These calculated values have been blurred a little, so none is exact

crystal & space group & case & theory & remark & result \\
\hline
zinc-blende InP & F-43m & Zn on In's site next to Zn on In's site & approximate HSE & the host may rearrange around Zn_In–Zn_In(0) & binding energy of the complex (neutral pair from neutral constituents, > 0 is attractive) 0.55 eV \\
4H-SiC & P63mc & C on Si's site next to N on C's site & approximate HSE & - & binding energy of the complex (C$_\text{Si}^{×}$ + N$_\text{C}^{•}$ -> (C$_\text{Si}$-N$_\text{C}$)$^{•}$, > 0 is attractive) -0.1 eV \\
monoclinic ZrO$_{2}$ & P2$_{1}$/c & Al–C complex (Al$_\text{Zr}$–C$_\text{O}$) & approximate HSE & - & binding energy of the complex (neutral pair from neutral constituents, > 0 is attractive) 3.15 eV \\
diamond cubic Si & Fd$\bar{3}$m & Sn–vacancy complex (Sn$_\text{Si}$–Va$_\text{Si}$) & approximate HSE & the host may rearrange around v_Si(-2) & binding energy of the complex (n-type limit, E$_{F}$ = E$_{c}$, > 0 is attractive) 1.62 eV \\